Surrogate-model predictions

At the ML-estimated r2SCAN+rVV10 level, tetragonal TiAl(110)/sodalite-type Ca4Al6O13(100) (remark: this method failed a lab check: work of separation) shows a work of separation of 1.3 J/m2.
According to ML-estimated r2SCAN+rVV10, CsCl-type YbPd(110)/orthorhombic Rb2PtS2(001) (remark: this method failed a lab check: work of separation) has a work of separation of 0.86 J/m2.
According to ML-estimated r2SCAN+rVV10, I4/mmm HfH2(112) on Pbcm TlF(001) (remark: this method failed a lab check: work of separation) has a work of separation of 1.31 J/m2.
According to ML-estimated r2SCAN+rVV10, cubic V3Sb(100)/hexagonal TiSe(10-10) has a work of separation of 2 J/m2.
At the ML-estimated r2SCAN+rVV10 level, R3m NiS(11-20) on P-6m2 WC(10-11) shows a work of separation of 3.15 J/m2.
At the ML-estimated r2SCAN+rVV10 level, tetragonal Mo2B(211)/MoSi2-type OsAl2(101) (remark: this method failed a lab check: work of separation) shows a work of separation of 4.02 J/m2.
At the ML-estimated r2SCAN+rVV10 level, Fd-3m LaRh2(110) on Pm-3m Sr3BiN(110) (remark: this method failed a lab check: work of separation) shows a work of separation of 1.96 J/m2.
According to ML-estimated r2SCAN+rVV10, MAX-phase Ti2GaN(0001)/cubic SrTl(111) has a work of separation of 2.63 J/m2.
According to ML-estimated r2SCAN+rVV10, bcc Cs(110)/C-type Ho2O3(110) (remark: this method failed a lab check: work of separation) has a work of separation of 0.77 J/m2.
At the ML-estimated r2SCAN+rVV10 level, cubic HfN(100)/perovskite Ti3AlN(100) shows a work of separation of 2.34 J/m2.
At the ML-estimated r2SCAN+rVV10 level, trigonal SrMg2As2(10-11)/wurtz-stannite Cu2HgSiSe4(010) shows a work of separation of 0.6 J/m2.
At the ML-estimated r2SCAN+rVV10 level, an Al(001)/Ta-terminated ε-Fe2N-structured Ta2N(0001) stack (remark: this method has passed no lab check, and failed one on pairs that react) shows a work of separation of 4.29 J/m2.
According to ML-estimated r2SCAN+rVV10, body-centered tetragonal In(110)/orthorhombic InGaN2(010) [wurtzite (10-10)] (remark: this method failed a lab check: work of separation) has a work of separation of 1.6 J/m2.
According to ML-estimated r2SCAN+rVV10, Pm-3m Pd3Sn(110) on P63/m Si3N4(10-10) (remark: this method failed a lab check: work of separation) has a work of separation of 2.61 J/m2.
At the ML-estimated r2SCAN+rVV10 level, hexagonal Zr3Al3C5(0001)/MAX-phase Ti2AlN(0001) shows a work of separation of 3.84 J/m2.
At the ML-estimated r2SCAN+rVV10 level, C40 TaGe2(10-10)/tetragonal Ba2OTe(001) (remark: this method failed a lab check: work of separation) shows a work of separation of 1.05 J/m2.
According to ML-estimated r2SCAN+rVV10, NaCl-type ThSe(100)/orthorhombic KAs(001) (remark: this method failed a lab check: work of separation) has a work of separation of 0.26 J/m2.
At the ML-estimated r2SCAN+rVV10 level, I-42m V3S(110) on Cmcm Ca3VN3(001) (remark: this method failed a lab check: work of separation) shows a work of separation of 2.1 J/m2.
According to ML-estimated r2SCAN+rVV10, rhombohedral Bi2Te2S(0001)/tetragonal RbAgO(110) has a work of separation of 0.35 J/m2.
According to ML-estimated r2SCAN+rVV10, α-Ti2Se(100)/trigonal CaZn2As2(0001) (remark: this method failed a lab check: work of separation) has a work of separation of 1.91 J/m2.
According to ML-estimated r2SCAN+rVV10, cubic CoAl(110)/trigonal MgI2(0001) (remark: this method failed a lab check: work of separation) has a work of separation of 0.21 J/m2.
According to ML-estimated r2SCAN+rVV10, P21/c PrCuS2(001) on I222 Ag2BaSnS4(001) has a work of separation of 0.83 J/m2.
According to ML-estimated r2SCAN+rVV10, pyrochlore Bi2Ir2O7(111)/bcc Li(110) has a work of separation of 3.26 J/m2.
According to ML-estimated r2SCAN+rVV10, hexagonal Pm(0001)/cubic SrSe(100) (remark: this method failed a lab check: work of separation) has a work of separation of 0.92 J/m2.
At the ML-estimated r2SCAN+rVV10 level, tetragonal Ir3Si(101)/cubic AlP(110) (remark: this method failed a lab check: work of separation) shows a work of separation of 2.8 J/m2.
According to ML-estimated r2SCAN+rVV10, β-Mo2N(001)/tetragonal K2UO4(001) (remark: this method failed a lab check: work of separation) has a work of separation of 0.96 J/m2.
At the ML-estimated r2SCAN+rVV10 level, cubic Laves phase YPt2(111)/perovskite YScO3(110) (remark: this method failed a lab check: work of separation) shows a work of separation of 2.25 J/m2.
At the ML-estimated r2SCAN+rVV10 level, hexagonal Ti(0001)/tetragonal SrS2(100) (remark: this method failed a lab check: work of separation) shows a work of separation of 3.78 J/m2.
At the ML-estimated r2SCAN+rVV10 level, tetragonal Nb5Si3(101)/hexagonal BaAg5(11-21) shows a work of separation of 2.51 J/m2.
According to ML-estimated r2SCAN+rVV10, Fd-3m LaNi2(100) on P42/mnm ZnF2(110) (remark: this method failed a lab check: work of separation) has a work of separation of 1.73 J/m2.
According to ML-estimated r2SCAN+rVV10, orthorhombic SrSn(111)/rutile IrO2(110) has a work of separation of 2.64 J/m2.
At the ML-estimated r2SCAN+rVV10 level, fcc Pt(100)/fcc Pd(100) shows a work of separation of 4.59 J/m2.